These calculated values have been blurred a little, so none is exact

When O replacing a N atom paired with a Si atom occupying a Ga site in wurtzite GaN is calculated with approximate HSE06, the complex binding energy with E_F at mid-gap is -0.39 eV.
When As on C's site next to Mg on C's site in diamond is calculated with approximate HSE06, the binding energy of the 0 complex is 2.94 eV.
We ran approximate HSE06 on F at an interstitial site as a nearest neighbour of the F-on-O substitution in bixbyite In2O3 [Ia-3] (remark: F_i can rearrange into a lower defect) and found that its fixed-charge binding energy (q = 0) is 0.77 eV.
We ran approximate HSE06 on a complex of a hafnium atom occupying a silicon site and zirconium substituting for silicon in α-quartz SiO2 and found that its transition level for 0/-1 relative to the VBM is 6.94 eV.
When the Ti_Hf-O_i pair in polar orthorhombic HfO2 is calculated with approximate HSE06, the energy of the -3/-4 transition above the valence band top is 5.43 eV.
When B on Ge's site next to B on Ge's site in germanium is calculated with approximate HSE06, the binding energy for E_F pinned at the conduction band's bottom is -0.34 eV.
We ran approximate HSE06 on the B-on-N substitution as a nearest neighbour of Mg on the B sublattice in h-BN [P63/mmc] (remark: B_N–Mg_B(-3) has rearranged away from the named sites; B_N–Mg_B(-3) may not be converged) and found that its binding energy of the pair in charge state -3 is 0.36 eV.
When substitutional Si on the Al site directly beside substitutional Ga on the Al site in α-Al2O3 [R-3c] is calculated with approximate HSE06 (remark: some electrons of Ga_Al–Si_Al(-3) may be the host's own; some electrons of Ga_Al(-2) may be the host's own), the energy lowering upon pairing, Ga_Al(-2) + Si_Al(-1) → Ga_Al–Si_Al(-3) is 0.2 eV.
When P on Si's site next to S on C's site in 4H-SiC is calculated with approximate HSE06, the binding energy (positive if they attract) (P_Si(+1) + S_C(+1) → P_Si–S_C(+2)) is -0.06 eV.
We ran approximate HSE06 on the nearest-neighbour pair of the Ti-on-Zr substitution and one N atom in place of a host O atom in baddeleyite (ZrO2) (remark: N_O–Ti_Zr(+7) may not be converged; the host may rearrange around Ti_Zr(+2)) and found that its equilibrium binding energy at the host's own trapped hole's level is 1.09 eV.
When interstitially diffusing Au in charge state +1 in rock-salt MgO is calculated with approximate HSE06, the migration energy (in all three dimensions) is 0.37 eV.
When boron at a silicon site next to the nitrogen vacancy in sinoite (Si2N2O) is calculated with approximate HSE06 (remark: B_Si–v_N can rearrange into a lower defect; v_N(0) can rearrange into a lower defect; v_N can rearrange into a lower defect), the binding energy, neutral complex from neutral partners is 4.35 eV.
We ran approximate HSE06 on the -2 state of the Zr_Sc–V_Sc complex in Sc2O3 (bixbyite) and found that its rate-limiting migration barrier (in all three dimensions) is 3.18 eV.
We ran approximate HSE06 on Sr at a site normally held by La paired with Si substituting for Al at nearest-neighbour distance in rhombohedral LaAlO3 [R-3c] and found that its binding energy of the +1 complex is -0.01 eV.
When Ta at a site normally held by Sn and substitutional Ga on the Sn site side by side in rutile SnO2 is calculated with approximate HSE06, the CBM-referenced depth of ε(+1/0) is 2.47 eV.
When Li on the Zn site next to a V_Ga vacancy in InGaZnO4 [P2/m] (an ordered alloy) is calculated with approximate HSE06 (remark: the host may rearrange around Li_Zn–v_Ga(+2); the host may rearrange around Li_Zn–v_Ga(+1); Li_Zn–v_Ga can rearrange into a lower defect), the energy of the +2/+1 transition below the conduction band bottom is 2.67 eV.